Machine-learning estimates, not calculations

silver(110)/dimolybdenum nitride (001) | ML-predicted r2SCAN+rVV10 | work of separation: 2.2 J m-2
FeNi3(100)/chrome carbide (001) | ML-predicted r2SCAN+rVV10 | work of separation: 5.42 J m-2
Cmcm HfTe5(010) on R-3m Th3N4(0001) | ML-predicted r2SCAN+rVV10 (remark: this method failed a lab check: work of separation) | work of separation: 0.47 J m-2
hexagonal cadmium sulfide (11-20)/InSbS3(001) | ML-predicted r2SCAN+rVV10 | work of separation: 0.22 J m-2
P6/mmm LaZn5(0001) on Pm-3m ScPt(111) | ML-predicted r2SCAN+rVV10 | work of separation: 2.75 J m-2
nickel subsulfide (10-11)/zirconium disilicide (010) | ML-predicted r2SCAN+rVV10 | work of separation: 2.86 J m-2
P-4m2 Si3Ge(112) [diamond structure (110)] on F-43m ZnS(100) | ML-predicted r2SCAN+rVV10 | work of separation: 1.65 J m-2
platinum silicide (101)/BaCu2Se2(101) | ML-predicted r2SCAN+rVV10 (remark: this method failed a lab check: work of separation) | work of separation: 1.5 J m-2